Machine-learning estimates, not calculations

estimated r2SCAN+rVV10 predicts that Ni(110) covered by Pd(110) has a work of separation of 3.68 J/m².